crystal & symmetry & method & result \\
\hline
Hf$_4$Mg$_3$Co$_6$CuIr$_2$ & Cm, monoclinic & ML-r2SCAN meta-GGA & optical dielectric constant (real part, 633 nm) 1.1 \\
Pr$_3$AlN & Pm$\bar{3}$m, cubic & ML-r²SCAN+rVV10 & interband contribution to ε$_2$ at 0.75 eV 3.85 \\
Cs$_2$Li$_2$GeO$_4$ & P$\bar{1}$, triclinic & ML-GW (G₀W₀@r²SCAN) & estimated fundamental gap including spin–orbit effects 6.54 eV \\
Zn2Ge3Te5 & R3m & ML-r²SCAN+rVV10 and r²SCAN & electron polaron binding energy 9 meV \\
Ni8GaRu2 & C2/m & ML-r2SCAN meta-GGA & hyperbolic window width 0.000 eV \\
Ca$_2$RuIrSi$_2$ & Ibam, orthorhombic & ML-r2SCAN meta-GGA & unscreened free-carrier plasma energy ħω_p 2.86 eV \\
ZnCuSi2O6 & C2/c & ML-HSE06 hybrid DFT & min(E$_{non}$-FM) − E$_{FM}$ -2 meV per magnetic atom \\
Na2MnO2 & Ibam & ML-r2SCAN meta-GGA & gap to the next-higher conduction band in the same spin channel 1.98 eV \\